Estimates, from a fitted model

# ML-estimated band gap [eV]; ML-estimated volume modulus [gigapascals]; ML-estimated electronic dielectric constant; ML-estimated enthalpy of formation [eV atom⁻¹]; ML-estimated elastic modulus E [GPa]
BaTiN₂ | 1.64, 104, 7.0, -1.48, 130
CdScCuSe₃ | 1.46, 57, 8.3, -1.06, 63
RbAlTe₂ | 2.61, 16.4, 4.98, -0.97, 23
Pt0.1Sn0.9WO4 | 2.24, 58, 5.7, -1.93, 90
EuY₂Se₄ | 1.72, 61, 6.8, -2.20, 74
Sc₂Mn₃Si₃O₁₂ | 4.22, 154, 3.49, -3.08, 190
CaTlVS₄ | 1.60, 27.0, 6.3, -1.16, 33
cubic Sb₂CoS (Im3̄, #204) | 0.42, 98, 22.8, -0.33, 140
K3Ta1.7Nb0.3AsS11 (Cc) | 2.10, 18.9, 4.92, -0.93, 28
TiNiF₆ | 3.96, 19.6, 2.40, -3.06, 67
Cs₂Mo₃Se₃O₁₆ | 3.18, 33.4, 3.96, -1.64, 49
Zn0.11Sn1.89N2 | 1.39, 104, 8.1, 0.02, 160
As₀.₂₅P₁.₇₅O₃ | 5.08, 18.1, 2.87, -1.94, 33
Cd₂SbAsSe₅ | 1.47, 31.7, 10.6, -0.37, 39
Ag₂Hg₃(GeS₄)₂ | 2.03, 41.9, 6.7, -0.33, 44
HfHg₃Se₂Br₆ | 2.42, 18.4, 5.0, -0.89, 22